{"formula": "glassy Si-Sr-O-N (cation ratio Si:Sr = 78:22, N/(N+O) = 0.07)", "xc": "an ML model of a learned potential", "dens. [g/cm3]": 2.83}
{"formula": "amorphous Al64Si34Sc2 oxynitride with 33% N", "xc": "an ML model of a learned potential", "dens. [g/cm3]": 2.89}
{"formula": "glassy Al-Si-O-N (cation ratio Al:Si = 58:42, N/(N+O) = 0.29)", "xc": "an ML model of a learned potential", "dens. [g/cm3]": 2.81}
{"formula": "amorphous La58As34Al8 oxide", "xc": "an ML model of a learned potential", "dens. [g/cm3]": 5.28}
{"formula": "amorphous Sb57Y32Ti11 oxynitride with 17% N", "xc": "an ML model of a learned potential", "dens. [g/cm3]": 5.09}
{"formula": "amorphous Si61La39 oxide", "xc": "an ML model of a learned potential", "dens. [g/cm3]": 4.00}
{"formula": "glassy silicon aluminum oxide (Al/(Si+Al) = 0.16)", "xc": "an ML model of a learned potential", "dens. [g/cm3]": 2.24}
{"formula": "glassy Si-Al-O-N (cation ratio Si:Al = 62:38, N/(N+O) = 0.07)", "xc": "an ML model of a learned potential", "dens. [g/cm3]": 2.46}
{"formula": "amorphous As58Ta37Al5 oxynitride with 31% N", "xc": "an ML model of a learned potential", "dens. [g/cm3]": 5.48}
{"formula": "glassy Al-Y-O-N (cation ratio Al:Y = 90:10, N/(N+O) = 0.21)", "xc": "an ML model of a learned potential", "dens. [g/cm3]": 3.27}
{"formula": "glassy SiYLaOx (Si:Y:La = 41:30:29)", "xc": "an ML model of a learned potential", "dens. [g/cm3]": 4.56}
{"formula": "glassy Si-Ta-Sc-O-N (cation ratio Si:Ta:Sc = 74:18:8, N/(N+O) = 0.2)", "xc": "an ML model of a learned potential", "dens. [g/cm3]": 3.50}
{"formula": "glassy Ge–As–Se (31 at.% Ge, 29 at.% As and 40 at.% Se)", "xc": "an ML model of a learned potential", "dens. [g/cm3]": 4.51}
{"formula": "glassy Si–Sb–Te–S (6 at.% Si, 16 at.% Sb, 54 at.% Te and 24 at.% S)", "xc": "an ML model of a learned potential", "dens. [g/cm3]": 4.95}
{"formula": "amorphous Si56Y26Al18 oxynitride with 31% N", "xc": "an ML model of a learned potential", "dens. [g/cm3]": 3.46}
{"formula": "glassy Ge–As–Se–S (33 at.% Ge, 19 at.% As, 11 at.% Se and 37 at.% S)", "xc": "an ML model of a learned potential", "dens. [g/cm3]": 3.66}
{"formula": "glassy silicon titanium oxide (Si0.62Ti0.38O2)", "xc": "an ML model of a learned potential", "dens. [g/cm3]": 2.69}
{"formula": "glassy Ge–Si–As–Te–Se (16 at.% Ge, 21 at.% Si, 27 at.% As, 25 at.% Te and 11 at.% Se)", "xc": "an ML model of a learned potential", "dens. [g/cm3]": 4.46}
{"formula": "amorphous Y74Al26 oxide", "xc": "an ML model of a learned potential", "dens. [g/cm3]": 4.59}
{"formula": "glassy YAlSiOx (Y:Al:Si = 38:33:29)", "xc": "an ML model of a learned potential", "dens. [g/cm3]": 3.69}
{"formula": "amorphous Sb35As5Te52S8", "xc": "an ML model of a learned potential", "dens. [g/cm3]": 5.78}
{"formula": "glassy Al-Si-Sr-O-N (cation ratio Al:Si:Sr = 49:43:8, N/(N+O) = 0.21)", "xc": "an ML model of a learned potential", "dens. [g/cm3]": 2.90}
{"formula": "glassy TaSiAlTiOx (Ta:Si:Al:Ti = 36:32:25:7)", "xc": "an ML model of a learned potential", "dens. [g/cm3]": 4.21}
{"formula": "glassy GeSrAlOx (Ge:Sr:Al = 50:30:20)", "xc": "an ML model of a learned potential", "dens. [g/cm3]": 3.76}